Mg2B2Te2S3 [P-3m1], (0001) surface
functional: ML-r2SCAN+rVV10
E$_{vac}$ − E$_{VBM}$: 5.68 eV

Sr3Ga2As4 [C2/c], (10-1) surface
functional: ML-r2SCAN+rVV10
E$_{vac}$ − E$_{VBM}$: 3.88 eV

BaW6O12 [P2/m], (001) surface
functional: ML-r²SCAN
E$_{vac}$ − E$_{VBM}$: 4.11 eV

I7 Rb3 Zr2 [Amm2], (031) facet
functional: ML-r2SCAN+rVV10
E$_{vac}$ − E$_{VBM}$: 3.52 eV